Approximate values from a learned model for real and hypothetical materials (not first-principles results)

| Formula | Symmetry | Theory | Formation enthalpy [eV atom⁻¹] |
|---|---|---|---|
| SrCaMgAl | F-43m, #216 | ML-DFT (r2SCAN) | -0.12 |